Output of a DFT surrogate for real and hypothetical materials (not calculations):

ML-HSE06+SOC gives the In0.5Al0.375Ga0.125As0.125P0.875–Al0.125Ga0.875As heterointerface, pseudomorphic on GaAs(110) (remark: this method failed a lab check) a valence-band offset (In0.5Al0.375Ga0.125As0.125P0.875 minus Al0.125Ga0.875As) of -0.50 eV.

ML-HSE06+SOC predicts that the GaAs–Hg0.625Cd0.3125Mg0.0625S heterointerface, pseudomorphic on ZnSe(001) (remark: this method failed a lab check) has a valence-band offset (GaAs minus Hg0.625Cd0.3125Mg0.0625S) of 0.75 eV.

ML-HSE06+SOC predicts that the In0.3125Ga0.6875As–In0.625Ga0.375P heterointerface, pseudomorphic on InP(001) (remark: this method failed a lab check) has a valence-band offset (In0.3125Ga0.6875As minus In0.625Ga0.375P) of 0.36 eV.

ML-HSE06+SOC gives the Ge–Al0.6875Ga0.3125As0.25P0.75 heterointerface, pseudomorphic on AlP(001) (remark: this method failed a lab check) a valence-band offset (Ge minus Al0.6875Ga0.3125As0.25P0.75) of 1.54 eV.

ML-HSE06+SOC gives InSb/Hg0.3125Cd0.6875Te on GaSb(001) (remark: this method failed a lab check) a valence-band offset (InSb minus Hg0.3125Cd0.6875Te) of 0.57 eV.

ML-HSE06+SOC gives the In0.8125Ga0.1875As0.375P0.625–In0.5Al0.5Sb heterointerface, pseudomorphic on InP(001) (remark: this method failed a lab check) a valence-band offset (In0.8125Ga0.1875As0.375P0.625 minus In0.5Al0.5Sb) of -1.03 eV.

ML-HSE06+SOC gives Al0.75Ga0.25As/Al0.5Ga0.5As0.75P0.25 on GaP0.9375Sb0.0625(001) (remark: this method failed a lab check) a valence-band offset (Al0.75Ga0.25As minus Al0.5Ga0.5As0.75P0.25) of 0.01 eV.

ML-HSE06+SOC gives the Hg0.3125Cd0.6875Te–Hg0.5625Mg0.4375Te heterointerface, pseudomorphic on CdTe(001) (remark: this method failed a lab check) a valence-band offset (Hg0.3125Cd0.6875Te minus Hg0.5625Mg0.4375Te) of 0.15 eV.